Rough figures, taken from calculations and perturbed at random

Task: estimate the approximate HSE06 result for Sn on a lattice site adjacent to Te on a lattice site (Sn_Si–Te_Si) in Si.
Answer: binding energy Eb (positive = bound) for Sn_Si⁰ + Te_Si⁰ ⇌ (Sn_Si–Te_Si)⁰ 0.7 eV

Task: estimate the approximate HSE06 result for Be on B's site next to Si on B's site in BN (space group F-43m).
Answer: binding energy Eb (positive = bound) for Be_B⁻ + Si_B⁺ ⇌ (Be_B–Si_B)⁰ 0.77 eV

Q: What does approximate HSE06 give for a vacancy on the O sublattice adjacent to an interstitial H atom (V_O–Hᵢ) in beta-Ga₂O₃ (remark: the atom fills the vacancy)?
A: The binding energy Eb (positive = bound) for neutral pair from neutral constituents is 0.71 eV.

Q: What does approximate HSE06 give for La on Zr's site next to Y on Zr's site in HfZrO4 (space group Pc) (an ordered alloy) (remark: the host may rearrange around La_Zr–Y_Zr(+2); the host may rearrange around La_Zr(+2))?
A: The binding energy Eb (positive = bound) for La_Zr²⁺ + Y_Zr⁰ ⇌ (La_Zr–Y_Zr)²⁺ is 1.35 eV.

Q: What does approximate HSE06 give for As on Si's site next to a vacancy of C in 4H-SiC (space group P63mc)?
A: The binding energy Eb (positive = bound) for As_Si⁺ + V_C⁰ ⇌ (As_Si–V_C)⁺ is 1.84 eV.

Task: estimate the approximate HSE06 result for an Al-on-Si substitution adjacent to an Al-on-Si substitution (Al_Si–Al_Si) in sinoite (Si₂N₂O).
Answer: binding energy Eb (positive = bound) for neutral pair from neutral constituents 0.28 eV

Q: What does approximate HSE06 give for Y on Ca's site next to Y on Ca's site in CaF2 (space group Fm-3m) (remark: the host may rearrange around Y_Ca–Y_Ca(-2); the host may rearrange around Y_Ca(-1))?
A: The binding energy Eb (positive = bound) for Y_Ca⁻ + Y_Ca⁻ ⇌ (Y_Ca–Y_Ca)²⁻ is 0.44 eV.

Q: What does approximate HSE06 give for a Si-on-Hf substitution adjacent to a vacancy on the O sublattice (Si_Hf–V_O) in HfO₂ (space group Pca2₁)?
A: The binding energy Eb (positive = bound) for Si_Hf²⁻ + V_O⁰ ⇌ (Si_Hf–V_O)²⁻ is 0.88 eV.

Task: estimate the approximate HSE06 result for a Sn-on-In substitution adjacent to a Sn-on-In substitution (Sn_In–Sn_In) in InGaZnO₄ (space group P2/m) (an ordered alloy).
Answer: binding energy Eb (positive = bound) for neutral pair from neutral constituents -0.44 eV

Task: estimate the approximate HSE06 result for a C-on-As substitution adjacent to a vacancy on the B sublattice (C_As–V_B) in cubic BAs (space group F4̄3m).
Answer: binding energy Eb (positive = bound) for neutral pair from neutral constituents 0.84 eV

Task: estimate the approximate HSE06 result for a P-on-Ge substitution adjacent to a vacancy on the Ge sublattice (P_Ge–V_Ge) in zinc-blende Si₀.₅Ge₀.₅ (an ordered alloy) (remark: P_Ge–v_Ge(0) can rearrange into a lower defect; P_Ge–v_Ge can rearrange into a lower defect; v_Ge(0) can rearrange into a lower defect).
Answer: binding energy Eb (positive = bound) for neutral pair from neutral constituents 1.11 eV

Task: estimate the approximate HSE06 result for a C-on-O substitution adjacent to a Hf-on-Al substitution (C_O–Hf_Al) in α-Al₂O₃ (remark: C_O–Hf_Al(-3) has rearranged away from the named sites; the host may rearrange around C_O–Hf_Al(-3)).
Answer: binding energy Eb (positive = bound) for C_O²⁻ + Hf_Al⁻ ⇌ (C_O–Hf_Al)³⁻ 0.04 eV

Task: estimate the approximate HSE06 result for a Mg-on-Ti substitution adjacent to an interstitial H atom (Mg_Ti–Hᵢ) in tetragonal SrTiO₃ (space group I4/mcm) (remark: sensitive to the host's soft mode; the perfect host can distort, which the reference lacks; the host may rearrange around Mg_Ti(0)).
Answer: binding energy Eb (positive = bound) for neutral pair from neutral constituents 2.14 eV

Task: estimate the approximate HSE06 result for a Cl-on-Se substitution adjacent to a Cl-on-Se substitution (Cl_Se–Cl_Se) in ZnSe.
Answer: binding energy Eb (positive = bound) for Cl_Se⁺ + Cl_Se⁺ ⇌ (Cl_Se–Cl_Se)²⁺ -0.55 eV

Q: What does approximate HSE06 give for a Re-on-Mo substitution adjacent to an interstitial H atom (Re_Mo–Hᵢ) in 2H-MoS₂ (remark: the donor level of Re_Mo is probably too deep)?
A: The binding energy Eb (positive = bound) for Re_Mo⁰ + Hᵢ⁰ ⇌ (Re_Mo–Hᵢ)⁰ is 0.73 eV.

Q: What does approximate HSE06 give for a C-on-P substitution adjacent to a Zn-on-In substitution (C_P–Zn_In) in InP (remark: C_P–Zn_In(+2) can rearrange into a lower defect; the host may rearrange around C_P–Zn_In(+2))?
A: The binding energy Eb (positive = bound) for EF at the VBM is 0.31 eV.

Task: estimate the approximate HSE06 result for a Mg-on-Zn substitution adjacent to a vacancy on the Zn sublattice (Mg_Zn–V_Zn) in ZnO.
Answer: binding energy Eb (positive = bound) for Mg_Zn⁰ + V_Zn⁺ ⇌ (Mg_Zn–V_Zn)⁺ 0.05 eV

Task: estimate the approximate HSE06 result for a Sr-on-La substitution adjacent to a vacancy on the La sublattice (Sr_La–V_La) in hexagonal La₂O₃ (remark: the host may rearrange around Sr_La–v_La(-2); the host may rearrange around v_La(-1)).
Answer: binding energy Eb (positive = bound) for Sr_La⁻ + V_La⁻ ⇌ (Sr_La–V_La)²⁻ 0.98 eV

Task: estimate the approximate HSE06 result for a N-on-O substitution adjacent to an interstitial F atom (N_O–Fᵢ) in bixbyite In₂O₃ (remark: N_O–F_i(+1) can rearrange into a lower defect; the host may rearrange around N_O–F_i(+1); N_O–F_i can rearrange into a lower defect; F_i can rearrange into a lower defect).
Answer: binding energy Eb (positive = bound) for N_O²⁺ + Fᵢ⁻ ⇌ (N_O–Fᵢ)⁺ 1.17 eV

Q: What does approximate HSE06 give for C on O's site next to C on O's site in alpha-quartz SiO2 (space group P3221)?
A: The binding energy Eb (positive = bound) for C_O⁰ + C_O⁰ ⇌ (C_O–C_O)⁰ is 4.9 eV.

Q: What does approximate HSE06 give for a Ge-on-Ga substitution adjacent to a Sc-on-Ga substitution (Ge_Ga–Sc_Ga) in GaN?
A: The binding energy Eb (positive = bound) for Ge_Ga⁺ + Sc_Ga⁰ ⇌ (Ge_Ga–Sc_Ga)⁺ is 0.13 eV.

Q: What does approximate HSE06 give for a B-on-Ga substitution adjacent to an interstitial Li atom (B_Ga–Liᵢ) in GaAs?
A: The binding energy Eb (positive = bound) for neutral pair from neutral constituents is -0.37 eV.

Q: What does approximate HSE06 give for a C-on-N substitution adjacent to a Sc-on-Al substitution (C_N–Sc_Al) in AlN?
A: The binding energy Eb (positive = bound) for C_N³⁺ + Sc_Al⁰ ⇌ (C_N–Sc_Al)³⁺ is 0.96 eV.

Task: estimate the approximate HSE06 result for a vacancy of Mg next to a vacancy of Mg in MgO (space group Fm-3m).
Answer: binding energy Eb (positive = bound) for V_Mg²⁻ + V_Mg⁻ ⇌ (V_Mg–V_Mg)³⁻ -0.2 eV